Task: estimate the ML-r2SCAN result for Sr2(TaO3)(OH)3 (P-62m).
Answer: highest figure of merit for piezoelectric energy harvesting 1.77 GPa